Machine-learning estimates, not calculations

gallium arsenide, Cl–S defect pair (ClAs–SAs); ML-estimated HSE06 (remark: shallow levels aren't counted); transition level above valence band (+3/+1): 0.61 eV
zinc-blende Si0.5Ge0.5, pair made of O at an interstitial site and vanadium at an interstitial site, alloy with ordered site occupancy; ML-HSE06; binding energy (positive if they attract) (O_i(0) + vanadium_i(+2) → O_i–vanadium_i(+2)): 0.5 eV